These calculated values have been blurred a little, so none is exact

Formula & System & Theory & Remark & Defect-pair binding energy for C_O(+4) + Mg_Hf(-2) → C_O–Mg_Hf(+2) [eV] \\
\hline
ferroelectric orthorhombic HfO2 & first-neighbour pair formed by substitutional Mg on the Hf site and C at a site normally held by O & approximate HSE06 & the host may rearrange around C_O(+4) & 3.02 \\